Rough figures, taken from calculations and perturbed at random.

For monolayer BiOCl stacked on monolayer SnS₂ (remark: this method failed a lab check: barrier for holes), we find the approximate r2SCAN+rVV10 with HSE06 band edges valence-band edge of SnS₂ above that of BiOCl to be about 0.8 eV.
For a nearest-neighbor Si_{C}–Cl_{C} pair in 4H-SiC (P6₃mc), the approximate r2SCAN meta-GGA (+3/+2) CTL above the VBM is 1.49 eV.
Checked the approximate r2SCAN meta-GGA minimum computed energy of the pair at 4.01 Å relative to the pair at its shortest separation (total charge -1) for B on Ge's site next to a vacancy of Ge in diamond-cubic Ge (Fd-3m) and got about -0.10 eV.
The predicted work of separation without relaxation for monolayer SnSe on AuIn2(111), using approximate r2SCAN+rVV10, is 0.38 J m-2.
The entry for a nearest-neighbor Mg_{Zr}–Mg_{Zr} pair in baddeleyite (ZrO₂) records the approximate HSE06 hybrid DFT metastable (−2/−3) CTL below the CBM as 3.05 eV.
In the approximate HSE06 + spin-orbit coupling description of In0.5625Al0.4375P/GaAs on GaAs(001), the valence-band edge of In₀.₅₆₂₅Al₀.₄₃₇₅P above that of GaAs is about -0.75 eV.
As for interstitial copper at the interface of silicon grown on (001)-oriented Si₀.₇₅Ge₀.₂₅ (0.83×10¹⁴ per cm²) (remark: the alloy is an ordered stand-in), the impurity segregation energy (interface minus bulk Si₀.₇₅Ge₀.₂₅) with approximate r2SCAN meta-GGA comes out at about -0.08 eV.
[approximate r2SCAN meta-GGA] The E_m (3D, upper bound) for K migration by the interstitial mechanism in AlN (P63mc, wurtzite, charge +1) (remark: r2SCAN's barrier changed by +0.34 eV from the smaller supercell to the larger, so it may not be converged in the cell's size) is about 3.07 eV.
The predicted impurity segregation energy (interface minus bulk In₀.₅Ga₀.₅P) for F_i at the In₀.₅Ga₀.₅P/GaAs(001) heterointerface (0.78×10¹⁴ per cm²), using approximate r2SCAN meta-GGA, is about -0.2 eV.
The approximate r2SCAN+rVV10 with HSE06 band edges valence-band edge of Bi₂TeO₆ above that of SrZnF₄ for the Bi₂TeO₆(010)/SrZnF₄(001) interface is 1.96 eV.
Approximate r2SCAN meta-GGA predicts the minimum computed energy of the pair at 4.48 Å relative to the pair at its shortest separation (total charge -3) for a nearest-neighbor La_{Hf}–C_{O} pair in monoclinic ordered Hf₀.₅Zr₀.₅O₂ (Pc, an ordered alloy) to be -0.53 eV.
Result for Ga on Zr's site next to Ta on Zr's site in monoclinic ZrO2 (P21/c) (remark: some electrons of Ga_Zr–Ta_Zr(-3) may be the host's own), approximate PBE0 level, (−1/−3) CTL above the VBM: about 5.71 eV.
The table lists the approximate HSE06 hybrid DFT segregation energy relative to bulk germanium for N_Ge or N_Si at the Si₀.₅Ge₀.₅/Ge(001) heterointerface (1.55×10¹⁴ per cm²) (remark: another sort of site lies lower; the alloy is an ordered stand-in) as about -0.46 eV.
The table lists the approximate HSE06 hybrid DFT (+1/0) CTL below the CBM for a nearest-neighbor Nᵢ–B_{Al} pair in w-AlN as 4.17 eV.
Using approximate r2SCAN meta-GGA, we find that the impurity segregation energy (interface minus bulk In₀.₂₅Ga₀.₇₅As) for H_i at the In₀.₂₅Ga₀.₇₅As/GaAs(001) heterointerface (1.56×10¹⁴ per cm²) is 0.1 eV.
